Neural-network predictions for materials that may not exist (not calculations).

We ran ML-r²SCAN on NiPd12Sn3 (Pmm2) and found that its resistivity–mean free path product along the worst axis is 35 ×10⁻¹⁶ Ω m².
When Ba2NiIn (R3m) is calculated with ML-r2SCAN+rVV10, the resistivity–mean free path product along the worst axis is 38 ×10⁻¹⁶ Ω m².
We ran ML-r²SCAN on Ca2ScIr4Ge3 (P-4m2) and found that its resistivity–mean free path product along the worst axis is 30 ×10⁻¹⁶ Ω m².
When LaPdSnN (P4/nmm) is calculated with ML-r²SCAN, the resistivity–mean free path product along the worst axis is 35 ×10⁻¹⁶ Ω m².
We ran ML-r²SCAN on Mn2Pd8As (P4/mmm) and found that its resistivity–mean free path product along the worst axis is 19 ×10⁻¹⁶ Ω m².
We ran ML-r²SCAN on SbAu2ZnSi (P3m1) and found that its resistivity–mean free path product along the worst axis is 16 ×10⁻¹⁶ Ω m².
When ScCu6Au6 (Immm) is calculated with ML-r²SCAN, the resistivity–mean free path product along the worst axis is 15 ×10⁻¹⁶ Ω m².
When LaNiCu11 (C2/m) is calculated with ML-r²SCAN, the resistivity–mean free path product along the worst axis is 19 ×10⁻¹⁶ Ω m².
When AuBi2Te (R-3m) is calculated with ML-r2SCAN+rVV10, the resistivity–mean free path product along the worst axis is 9 ×10⁻¹⁶ Ω m².
We ran ML-r²SCAN on LaCuZn3 (I4mm) and found that its resistivity–mean free path product along the worst axis is 15 ×10⁻¹⁶ Ω m².
When Sr3Ca3Ga3Cu4Ge3 (Cmcm) is calculated with ML-r²SCAN, the resistivity–mean free path product along the worst axis is 107 ×10⁻¹⁶ Ω m².
When SnP2 (Pnma) is calculated with ML-r²SCAN, the resistivity–mean free path product along the worst axis is 137 ×10⁻¹⁶ Ω m².
When Ti4AlAg (C2/m) is calculated with ML-r²SCAN, the resistivity–mean free path product along the worst axis is 28 ×10⁻¹⁶ Ω m².
We ran ML-r²SCAN on La2V3GeS5 (I4_1/amd) and found that its resistivity–mean free path product along the worst axis is 154 ×10⁻¹⁶ Ω m².
When Y4TaN5 (Immm) is calculated with ML-r²SCAN, the resistivity–mean free path product along the worst axis is 56 ×10⁻¹⁶ Ω m².
We ran ML-r²SCAN on Zr2AuNiIn6 (P-3m1) and found that its resistivity–mean free path product along the worst axis is 40 ×10⁻¹⁶ Ω m².